Surrogate-model predictions (not calculations)

Compound & Symmetry & Case & Theory & Remark & Result \\
\hline
CsAuS3 & C2/c & - & ML-HSE06 & - & estimated band gap 2.84 eV \\
Ba2Sc2SiPt8 & P4/n & - & ML-PBEsol & - & bulk resistivity at room temperature 27.9 uOhm cm \\
Nb2Ag2Te2Se2O9 & P1 & V_Se migration, ion charge: 2, path: the easiest & ML-r²SCAN on a learned potential's paths & - & activation barrier for hopping 1.49 eV \\
amorphous As20In26Ti29Se25 & - & - & ML-r²SCAN+rVV10 & a learned potential made the glass & density 5.51 g/cc \\
amorphous germanium-selenium-sulfur (22 at.% Ge, 41 at.% Se and 37 at.% S) & - & - & ML-r²SCAN+D3 & a learned potential made the glass & energy of formation (E_form) -0.13 eV atom⁻¹ \\
junction between β-Ga2O3 and β-AlGaO3 grown on β-Al0.25In0.25Ga1.5O3(010) & - & - & an ML model of a dielectric-dependent hybrid+SOC & this method failed a lab check & band offset CBM(second layer) − CBM(first layer) 1.04 eV \\
cubic SrPd2(100) on top of cubic ZnGa2O4(110) & - & - & ML-r²SCAN+rVV10 with HSE06 band edges & this method failed a lab check & electron Schottky barrier 0.73 eV \\
SrCaPdPt & P21/c & - & ML-r²SCAN & - & ΔE_f -0.77 eV atom⁻¹ \\